Estimated by a model fitted to DFT

baddeleyite (zirconium oxide), gallium-strontium pair (GaO–SrZr) by ML-predicted HSE06 hybrid DFT → E_bind (isolated defects minus complex) for neutral pair from neutral constituents 4.52 eV
wurtzite ZnO (space group P63mc), Nb on Zn's site next to Zr on Zn's site by estimated HSE06 hybrid DFT → E_bind (isolated defects minus complex) for Fermi level in the middle of the gap -1.74 eV
α-quartz GeO2 (space group P3121), Fe on Ge's site next to Ge on O's site by ML-predicted HSE06 hybrid DFT → E_bind (isolated defects minus complex) for Fe_Ge[-1] + Ge_O[0] ⇌ (Fe_Ge–Ge_O)[-1] 1.43 eV
β-silicon nitride, aluminum-lithium pair (Al_Si–Li_i) by ML-HSE06 hybrid DFT → E_bind (isolated defects minus complex) for Al_Si[-1] + Li_i[+1] ⇌ (Al_Si–Li_i)[0] 0.77 eV
A-lanthanum(III) oxide, niobium-strontium pair (NbLa–SrLa) by ML-estimated HSE06 hybrid DFT → E_bind (isolated defects minus complex) for Nb_La[-1] + Sr_La[-1] ⇌ (Nb_La–Sr_La)[-2] 0.06 eV
germanium, iron-nitrogen pair (FeGe–NGe) by estimated HSE06 hybrid DFT → E_bind (isolated defects minus complex) for Fe_Ge[0] + N_Ge[-1] ⇌ (Fe_Ge–N_Ge)[-1] 0.86 eV
hafnium dioxide (space group Pca2_1), sodium-tantalum pair (NaHf–TaHf) by ML-predicted HSE06 hybrid DFT → E_bind (isolated defects minus complex) for Na_Hf[+1] + Ta_Hf[+1] ⇌ (Na_Hf–Ta_Hf)[+2] 0.16 eV
silicon, silver-manganese pair (Ag_Si–Mn_i) by ML-estimated HSE06 hybrid DFT → E_bind (isolated defects minus complex) for Fermi level in the middle of the gap 1.64 eV
InGaZnO4 (space group P2/m), Sr on In's site next to Ti on In's site, an ordered alloy by surrogate HSE06 hybrid DFT → E_bind (isolated defects minus complex) for Sr_In[0] + Ti_In[+1] ⇌ (Sr_In–Ti_In)[+1] 0.29 eV
zinc-blende GaP (space group F-43m), Zr on Ga's site next to interstitial F by surrogate HSE06 hybrid DFT → E_bind (isolated defects minus complex) for Fermi level in the middle of the gap 0.92 eV
beta-Ga2O3 (space group C2/m), Li on Ga's site next to Mo on Ga's site by ML-estimated HSE06 hybrid DFT → E_bind (isolated defects minus complex) for Li_Ga[-2] + Mo_Ga[+2] ⇌ (Li_Ga–Mo_Ga)[0] 1.9 eV
wurtzite GaN (space group P63mc), interstitial F next to interstitial Na by ML-HSE06 hybrid DFT → E_bind (isolated defects minus complex) for neutral pair from neutral constituents 3.37 eV